Predictions of a model fitted to DFT for known or invented materials (not first-principles results):

According to ML-r2SCAN+rVV10, the (0001) surface of K2BrCl (R-3m) has a surface formation energy of 0.3 J/m^2.
According to ML-r2SCAN, a-Ta<sub>17.6</sub>Si<sub>10.7</sub>Y<sub>6.2</sub>O<sub>47.2</sub>N<sub>18.3</sub> (remark: a learned potential made the glass) has an estimated energy gap including band tails of 2.8 eV.
At the ML-r2SCAN+rVV10 level, niobium-tin(100) covered by gold(111), lattice match 3 (remark: this method failed a lab check) shows an interface separation energy of 3.2 J/m^2.
At the ML-PBEsol level, FePd<sub>7</sub> (Fm-3m) shows an electron-phonon resistivity at 300 K of 7 uOhm cm.
At the ML-r2SCAN with hybrid band edges level, an a-Si<sub>0.9</sub>Mg<sub>0.1</sub>O<sub>1.16</sub>N<sub>0.5</sub>/InGaP<sub>2</sub> stack (remark: a learned potential made the glass; this method failed a lab check) shows an electron tunneling barrier of 3.2 eV.
At the ML-r2SCAN level, a-Y<sub>15.5</sub>Si<sub>14.6</sub>Mg<sub>14.2</sub>O<sub>33.4</sub>N<sub>22.3</sub> (remark: a learned potential made the glass) shows an energy of formation of -2.4 eV/atom.
According to ML-r2SCAN, Rh<sub>2</sub>SiSb (P1) has an estimated bandgap of 0.0 eV.
At the ML-r2SCAN level, a (001) slab of Ni<sub>4</sub>As (Cmmm) shows a surface formation energy of 1.6 J/m^2.